Approximate values from a learned model for materials that may not exist.

According to ML-r2SCAN, La₃Ir₈Sn in Imm2, No. 44 has an ω_p of 2.3 eV.
At the ML-r2SCAN level, Zr₆Fe₅Co in Immm, No. 71 shows an ω_p of 3.8 eV.
At the ML-r²SCAN, from the Fermi surface level, HfTiRh in I4mm, No. 107 shows a directionally averaged Drude plasma energy of 3.9 eV.
At the ML-r2SCAN level, La₂Ir₄WAs₃ in P-4m2, No. 115 shows an ω_p of 2.3 eV.